Estimated by a model fitted to DFT

{"compound": "m-ZrO2", "system": "Nb atom occupying a Zr site paired with Te in place of one O atom", "method": "ML-estimated HSE06", "remark": "shallow levels aren't counted", "ε(+5/+3) referenced to the valence band edge [eV]": 1.01}
{"compound": "TiO2", "system": "Mo interstitial [+6], anatase", "method": "ML-estimated HSE06", "hopping barrier for long-range diffusion [eV]": 2.37}
{"compound": "4H-SiC", "system": "complex of copper in place of one carbon atom and platinum at a carbon site", "method": "ML-HSE06", "binding energy of the complex formed via Cu_C(+1) + Pt_C(+2) → Cu_C–Pt_C(+3) [eV]": 1.24}
{"compound": "monoclinic HfO2", "system": "+2 state of Ni(Hf) diffusing via V(Hf)", "method": "ML-HSE06", "migration barrier [eV]": 3.37}
{"compound": "α-Al2O3", "system": "Se at an O site next to Ti in place of one Al atom", "method": "surrogate HSE06", "binding energy with pair and constituents neutral [eV]": 0.28}
{"compound": "zinc-blende SiGe", "system": "Sr substituting for Si with a single B atom replacing Ge as its nearest neighbour, an ordered alloy", "method": "ML-HSE06", "binding energy (Fermi level at mid-gap) [eV]": 0.72}
{"compound": "diamond-cubic Ge", "space_group": "Fd-3m", "system": "Mn interstitial beside a Cr interstitial", "method": "estimated HSE06", "binding energy in the neutral charge state [eV]": 0.93}
{"compound": "hafnon (HfSiO4)", "system": "complex of indium in place of one silicon atom and tantalum in place of one silicon atom", "method": "ML-predicted HSE06", "pair binding energy (In_Si(-1) + Ta_Si(-1) → In_Si–Ta_Si(-2)) [eV]": -0.01}
{"compound": "β-Ga2O3", "space_group": "C2/m", "system": "Mn in place of one Ga atom paired with a Na atom at an interstitial site", "method": "ML-estimated HSE06", "fixed-charge binding energy (q = 0) [eV]": 0.55}
{"compound": "wurtzite GaN", "space_group": "P63mc", "system": "one P atom in place of a host N atom immediately neighbouring a single C interstitial", "method": "ML-HSE06", "stabilization energy of the pair in P_N(0) + C_i(+2) → P_N–C_i(+2) [eV]": 0.9}
{"compound": "zinc-blende ZnS", "space_group": "F-43m", "system": "substitutional N on the S site as a nearest neighbour of the Be_Zn substitutional defect", "method": "surrogate HSE06", "remark": "shallow levels aren't counted", "depth of the 0/-1 level below the CBM [eV]": 2.55}
{"compound": "c-Si", "system": "interstitial Cl next to interstitial Cu", "method": "ML-estimated HSE06", "fixed-charge binding energy for Cl_i(0) + Cu_i(0) → Cl_i–Cu_i(0) [eV]": 0.88}
{"compound": "In2O3", "system": "W interstitial in charge state +1, bixbyite", "method": "surrogate r2SCAN", "hopping barrier for long-range diffusion [eV]": 1.51}
{"compound": "wurtzite ZnO", "system": "extra H atom between lattice sites and one Hf atom in place of a host Zn atom on neighbouring sites", "method": "estimated HSE06", "binding energy, neutral complex from neutral partners [eV]": -0.4}
{"compound": "α-SnO", "space_group": "P4/nmm", "system": "substitutional Sb on the Sn sublattice beside Ga on the Sn site", "method": "estimated HSE06", "remark": "shallow levels aren't counted", "transition level above valence band (+1/0) [eV]": 0.03}
{"compound": "zinc-blende InP", "space_group": "F-43m", "system": "nearest-neighbor pair of a F atom at an interstitial site and F in place of one P atom", "method": "estimated HSE06", "Fermi-level-dependent binding energy at the valence band's top [eV]": 1.38}
{"compound": "InGaZnO4", "space_group": "P2/m", "system": "V_In-O_i complex, an ordered alloy", "method": "estimated HSE06", "remark": "shallow levels aren't counted", "(+1/-1) level measured from the valence band maximum [eV]": 1.19}
{"compound": "Pt", "space_group": "Fm-3m", "system": "Ta substituting Pt and migrating via a Pt vacancy, fcc", "method": "estimated r2SCAN", "migration barrier [eV]": 1.55}
{"compound": "rutile SnO2", "system": "Hf in place of one Sn atom next to K in place of one Sn atom", "method": "estimated HSE06", "remark": "shallow levels aren't counted", "0/-1 level, VBM-referenced [eV]": 0.87}
{"compound": "hexagonal La2O3", "system": "C-on-O substitution paired with a single Ta atom replacing La at nearest-neighbour distance", "method": "surrogate HSE06", "remark": "shallow levels aren't counted", "transition level for +2/+1 relative to the VBM [eV]": 2.98}
{"compound": "SrTiO3", "space_group": "I4/mcm", "system": "F_i in the +1 charge state, tetragonal", "method": "estimated r2SCAN", "rate-limiting migration barrier [eV]": 1.84}
{"compound": "zinc-blende AlAs", "space_group": "F-43m", "system": "B-on-Al substitution paired with an extra Cu atom between lattice sites at nearest-neighbour distance", "method": "estimated HSE06", "remark": "shallow levels aren't counted", "E(+1/-1) − E_VBM [eV]": 1.81}
{"compound": "Hf0.5Zr0.5O2 in hafnia's polar orthorhombic form, with Hf and Zr in alternate (001) planes", "system": "Mg_Zr-Si_Zr complex", "method": "surrogate HSE06", "remark": "shallow levels aren't counted", "thermodynamic -2/-4 level above the valence band [eV]": 5.34}
{"compound": "TiN", "space_group": "Fm-3m", "system": "Mn on N moving with a neighbouring V_N, rock-salt", "method": "surrogate r2SCAN", "migration barrier [eV]": 3.82}
{"compound": "cubic Y2O3", "space_group": "Ia-3", "system": "nearest-neighbour pair of P substituting for Y and an extra O atom between lattice sites", "method": "surrogate HSE06", "pair binding energy at total charge +2 [eV]": 0.36}
{"compound": "h-BN", "space_group": "P63/mmc", "system": "vacancy on the nitrogen site beside a nitrogen atom occupying a boron site", "method": "estimated HSE06", "binding energy (positive if they attract) (N_B(0) + v_N(+1) → N_B–v_N(+1)) [eV]": 2.3}
{"compound": "alpha-quartz SiO2", "space_group": "P3221", "system": "one B atom in place of a host Si atom and an interstitial C atom side by side", "method": "surrogate HSE06", "binding energy at E_F = the valence band's top [eV]": 2.77}
{"compound": "cubic BAs", "space_group": "F-43m", "system": "Sb substituting for B next to a F atom at an interstitial site", "method": "estimated HSE06", "pair binding energy for a Fermi level at the valence band's top [eV]": 0.47}
{"compound": "wurtzite AlN", "system": "Hf_Al substitution next to indium in place of one aluminum atom", "method": "surrogate HSE06", "energy released by the reaction Hf_Al(0) + In_Al(0) → Hf_Al–In_Al(0) [eV]": 0.14}
{"compound": "2H-WSe2", "system": "nearest-neighbour configuration of the O_i defect and the Ta_W substitutional defect", "method": "ML-HSE06", "association energy for Ta_W(-1) + O_i(0) → Ta_W–O_i(-1) [eV]": 0.22}
{"compound": "zinc-blende ZnSe", "system": "P at a Zn site beside Be at a Zn site", "method": "ML-estimated HSE06", "reaction energy gain for Be_Zn(0) + P_Zn(+1) → Be_Zn–P_Zn(+1) [eV]": 0.19}
{"compound": "bulk 2H-MoS2", "system": "Ag_Mo-S_Mo complex", "method": "ML-estimated HSE06", "remark": "shallow levels aren't counted", "-1/-2 ionization level above the VBM [eV]": 0.91}